Surrogate-model predictions

With estimated r²SCAN+rVV10, we obtain for Pnnm Zr2Se(010) on Fm-3m CoSi2(111) an interfacial work of separation of 3.36 J m⁻².

Calculations on Pm-3m VTc(110) on I4/mcm Co2B(110) with estimated r²SCAN+rVV10 yield an interfacial work of separation of 5.31 J m⁻².

Calculations on RhTe(10-10)/Pt2Si3(10-10) with estimated r²SCAN+rVV10 yield an interfacial work of separation of 1.34 J m⁻².

With estimated r²SCAN+rVV10, we obtain for SrTl(111)/Zr3O(0001) an interfacial work of separation of 2.33 J m⁻².

Calculations on Pd16S7(110)/Cr(110) with estimated r²SCAN+rVV10 yield an interfacial work of separation of 3.93 J m⁻².

Calculations on P6/mmm BaAg5(11-21) on I4/mmm CaO2(001) with estimated r²SCAN+rVV10 (remark: this method failed a lab check: work of separation) yield an interfacial work of separation of 0.98 J m⁻².

Calculations on Pt6Si5(001)/cubic BN(110) with estimated r²SCAN+rVV10 (remark: this method failed a lab check: work of separation) yield an interfacial work of separation of 1.26 J m⁻².

Calculations on V(110) on Ti-ended Ti3SiC2(0001) (312 MAX structure) with estimated r²SCAN+rVV10 (remark: this method has passed no lab check, and failed one on pairs that react) yield an interfacial work of separation of 4.43 J m⁻².